ML-HSE06+SOC gives an InₓGa₁₋ₓAs (x = 0.6875)/In₀.₄₃₇₅Ga₀.₅₆₂₅As₀.₅₆₂₅P₀.₄₃₇₅ heterostructure, pseudomorphic on InP(001) (remark: this method failed a lab check) a conduction band offset of In₀.₄₃₇₅Ga₀.₅₆₂₅As₀.₅₆₂₅P₀.₄₃₇₅ with respect to In₀.₆₈₇₅Ga₀.₃₁₂₅As of 0.3 eV. ML-HSE06+SOC predicts that a ZnₓCd₁₋ₓS (x = 0.125)/ZnS₁₋ₓTeₓ (x = 0.6875) heterostructure, pseudomorphic on InP(001) (remark: this method failed a lab check) has a conduction band offset of ZnS₀.₃₁₂₅Te₀.₆₈₇₅ with respect to Zn₀.₁₂₅Cd₀.₈₇₅S of 0.9 eV. ML-HSE06+SOC gives MgS0.875Te0.125/In0.6875Al0.125Ga0.1875As0.1875P0.8125 on InP(001) (remark: this method failed a lab check) a conduction band offset of In₀.₆₈₇₅Al₀.₁₂₅Ga₀.₁₈₇₅As₀.₁₈₇₅P₀.₈₁₂₅ with respect to MgS₀.₈₇₅Te₀.₁₂₅ of -0.8 eV. ML-HSE06+SOC gives an InₓGa₁₋ₓAs (x = 0.0625)/AlₓGa₁₋ₓSb (x = 0.25) heterostructure, pseudomorphic on GaP(001) (remark: this method failed a lab check) a conduction band offset of Al₀.₂₅Ga₀.₇₅Sb with respect to In₀.₀₆₂₅Ga₀.₉₃₇₅As of -0.3 eV. ML-HSE06+SOC gives a GaAs₁₋ₓSbₓ (x = 0.5625)/In₀.₆₂₅Al₀.₃₇₅Sb₀.₈₁₂₅P₀.₁₈₇₅ heterostructure, pseudomorphic on InP(001) (remark: this method failed a lab check) a conduction band offset of In₀.₆₂₅Al₀.₃₇₅Sb₀.₈₁₂₅P₀.₁₈₇₅ with respect to GaAs₀.₄₃₇₅Sb₀.₅₆₂₅ of 0.3 eV. ML-HSE06+SOC gives In0.625Al0.375As/In0.625Al0.375As0.875P0.125 on In0.375Ga0.625As(001) (remark: this method failed a lab check) a conduction band offset of In₀.₆₂₅Al₀.₃₇₅As₀.₈₇₅P₀.₁₂₅ with respect to In₀.₆₂₅Al₀.₃₇₅As of 0.0 eV. ML-HSE06+SOC gives In0.3125Ga0.6875P/In0.6875Ga0.3125P on InP(001) (remark: this method failed a lab check) a conduction band offset of In₀.₆₈₇₅Ga₀.₃₁₂₅P with respect to In₀.₃₁₂₅Ga₀.₆₈₇₅P of -0.1 eV. ML-HSE06+SOC predicts that In0.25Al0.75P/AlAs0.25Sb0.75 on ZnTe(110) (remark: this method failed a lab check) has a conduction band offset of AlAs₀.₂₅Sb₀.₇₅ with respect to In₀.₂₅Al₀.₇₅P of 0.8 eV. ML-HSE06+SOC gives an AlₓGa₁₋ₓSb (x = 0.375)/CdS₁₋ₓSeₓ (x = 0.125) heterostructure, pseudomorphic on InP(001) (remark: this method failed a lab check) a conduction band offset of CdS₀.₈₇₅Se₀.₁₂₅ with respect to Al₀.₃₇₅Ga₀.₆₂₅Sb of -0.9 eV. ML-HSE06+SOC gives an InₓGa₁₋ₓAs (x = 0.875)/In₀.₈₇₅Al₀.₁₂₅As₀.₅₆₂₅Sb₀.₄₃₇₅ heterostructure, pseudomorphic on In₀.₅₆₂₅Ga₀.₄₃₇₅As(001) (remark: this method failed a lab check) a conduction band offset of In₀.₈₇₅Al₀.₁₂₅As₀.₅₆₂₅Sb₀.₄₃₇₅ with respect to In₀.₈₇₅Ga₀.₁₂₅As of 0.4 eV. ML-HSE06+SOC predicts that a Zn₀.₁₂₅Mg₀.₈₇₅S₀.₆₈₇₅Se₀.₃₁₂₅/MgS₁₋ₓSeₓ (x = 0.75) heterostructure, pseudomorphic on GaAs(001) (remark: this method failed a lab check) has a conduction band offset of MgS₀.₂₅Se₀.₇₅ with respect to Zn₀.₁₂₅Mg₀.₈₇₅S₀.₆₈₇₅Se₀.₃₁₂₅ of 0.0 eV. ML-HSE06+SOC gives an InₓGa₁₋ₓAs (x = 0.875)/In₀.₆₈₇₅Al₀.₃₁₂₅As₀.₇₅Sb₀.₂₅ heterostructure, pseudomorphic on AlAs₀.₅Sb₀.₅(110) (remark: this method failed a lab check) a conduction band offset of In₀.₆₈₇₅Al₀.₃₁₂₅As₀.₇₅Sb₀.₂₅ with respect to In₀.₈₇₅Ga₀.₁₂₅As of 0.5 eV.